Estimated by a model fitted to DFT

ML-estimated HSE06 run on diamond cubic Si (Fd-3m), Mn interstitial immediately neighbouring one N atom in place of a host Si atom finished: neutral binding energy = 2.29 eV
surrogate r2SCAN run on rhombohedral LaAlO3, N interstitial carrying total charge +3 finished: energy barrier for diffusion (excluding formation) = 1.11 eV
ML-predicted HSE06 run on zinc-blende GaP (F-43m), Ti_Ga substitutional defect next to substitutional N on the P site (remark: shallow levels aren't counted) finished: ε(0/-1) − E_V = 1.74 eV
ML-HSE06 run on rock-salt MgO, nearest-neighbor pair of La substituting for Mg and Ga replacing a Mg atom finished: binding energy, neutral complex from neutral partners = 1.82 eV
ML-HSE06 run on alpha-quartz SiO2 (P3221), single Fe interstitial in the first coordination shell of Te at a site normally held by O (remark: shallow levels aren't counted) finished: position of the +2/+1 level above the VBM = 1.76 eV
estimated DFT-HSE06 run on SiC (P63mc), vanadium migration by the vacancy mechanism, 4H, on Si's site, paired with a vacancy of Si, charge +2 finished: migration barrier = 5.77 eV
ML-estimated HSE06 run on zinc-blende GaAs, Ca at a Ga site beside Al on the Ga site finished: neutral complex dissociation energy = 0.01 eV
surrogate HSE06 run on baddeleyite (ZrO2), strontium atom occupying a zirconium lattice site neighboring vanadium at an interstitial site (remark: shallow levels aren't counted) finished: (2−/3−) thermodynamic transition level above the valence band edge = 5.17 eV
ML-HSE06 run on bulk 2H-MoS2, Ba_Mo-Re_Mo pair finished: binding energy (positive if they attract) (Ba_Mo(0) + Re_Mo(+1) → Ba_Mo–Re_Mo(+1)) = 0.37 eV
ML-HSE06 run on α-Al2O3, first-neighbour pair formed by a single Fe atom replacing Al and substitutional Zn on the Al site (remark: shallow levels aren't counted) finished: +1/0 thermodynamic level (from VBM) = 0.95 eV
surrogate HSE06 run on HfO2 (Pca21), silicon at an oxygen site paired with zirconium on the hafnium site finished: pair binding energy (Si_O(0) + Zr_Hf(0) → Si_O–Zr_Hf(0)) = 0.14 eV
ML-HSE06 run on rutile SnO2, complex of one Li atom in place of a host Sn atom and Na on the Sn sublattice at nearest-neighbour separation finished: binding energy (positive if they attract) (Li_Sn(+1) + Na_Sn(0) → Li_Sn–Na_Sn(+1)) = 2.33 eV
surrogate HSE06 run on beta-Ga2O3 (C2/m), complex of the Y-on-Ga substitution and the Li-on-Ga substitution at nearest-neighbour separation (remark: shallow levels aren't counted) finished: -1/-2 thermodynamic level (from VBM) = 1.74 eV
estimated HSE06 run on α-BeO, P_Be-V_O complex (remark: shallow levels aren't counted) finished: ε(+1/0) referenced to the valence band edge = 6.31 eV
ML-predicted HSE06 run on zinc-blende ZnSe, nearest-neighbour configuration of Ti substituting for Zn and La at a site normally held by Zn (remark: shallow levels aren't counted) finished: transition level for +2/+1 relative to the VBM = 1.24 eV
ML-predicted HSE06 run on AlAs, Ge(i) carrying total charge 0, zinc-blende finished: hopping barrier for long-range diffusion = 1.02 eV
ML-HSE06 run on orthorhombic Si2N2O, nearest-neighbor pair of an O_N substitution and Cl on the N site finished: charge-conserving binding energy for Cl_N(+2) + O_N(+1) → Cl_N–O_N(+3) = -1.28 eV
ML-HSE06 run on HfSiO4 (I41/amd), Fe atom at an interstitial site beside substitutional In on the Hf sublattice (remark: shallow levels aren't counted) finished: ε(+1/0) referenced to the valence band edge = 3.21 eV
ML-predicted r2SCAN run on Cu2O (Pn-3m), migration of interstitial Mn, cuprite, charge +2 finished: migration barrier = 0.44 eV
estimated HSE06 run on cubic diamond (C), B_C-V_C complex finished: binding energy of the pair in charge state 0 = 3.13 eV
ML-HSE06 run on ZrSiO4 (I41/amd), interstitially diffusing Ge carrying total charge 0, zircon-type finished: migration barrier = 0.42 eV
ML-HSE06 run on 2H-WS2 (P63/mmc), Sn-on-W substitution paired with Se substituting for S at nearest-neighbour distance finished: binding energy (positive if they attract) (Se_S(0) + Sn_W(-1) → Se_S–Sn_W(-1)) = -0.08 eV
surrogate HSE06 run on beta-Si3N4, nearest-neighbor pair of a V_Si vacancy and a B atom occupying a Si site (remark: shallow levels aren't counted) finished: -4/-5 level relative to the VBM = 4.08 eV
ML-predicted HSE06 run on quartz-type GeO2, substitutional Al on the Ge site as a nearest neighbour of the Ta_Ge substitutional defect finished: binding energy, neutral complex from neutral partners = 4.54 eV
ML-predicted HSE06 run on wurtzite GaN (P63mc), Sn occupying one Ga site paired with one Mo atom in place of a host Ga atom at nearest-neighbour distance finished: equilibrium binding energy at mid-gap = -0.35 eV
ML-estimated r2SCAN run on TiO2 (I41/amd), interstitial As diffusion, anatase, charge +3 finished: migration barrier = 1.4 eV
surrogate HSE06 run on bulk hexagonal BN, Fe_B-V_N pair (remark: shallow levels aren't counted) finished: (-1/-2) level measured from the valence band maximum = 5.34 eV
ML-predicted HSE06 run on InGaZnO4 (P2/m), nearest-neighbour configuration of a single Na atom replacing Ga and Zr on the Ga sublattice, an ordered alloy finished: stabilization energy of the pair in Na_Ga(0) + Zr_Ga(+1) → Na_Ga–Zr_Ga(+1) = 0.31 eV
estimated HSE06 run on wurtzite AlN, Ni interstitial with Li on the Al sublattice as its nearest neighbour finished: reaction energy gain for Li_Al(0) + Ni_i(+2) → Li_Al–Ni_i(+2) = 1.53 eV
surrogate HSE06 run on zinc-blende InP, 1NN complex of the Ni_i defect with Zn on the In sublattice (remark: shallow levels aren't counted) finished: thermodynamic +1/0 level above the valence band = 0.61 eV
ML-estimated HSE06 run on zinc-blende SiGe, N_Si-H_i complex, an ordered alloy (remark: shallow levels aren't counted) finished: CBM-referenced depth of ε(0/-1) = 0.06 eV
ML-estimated HSE06 run on hexagonal La2O3 (P-3m1), Si-on-La substitution adjacent to the In_La substitutional defect (remark: shallow levels aren't counted) finished: energy of the +2/+1 transition below the conduction band bottom = 4.95 eV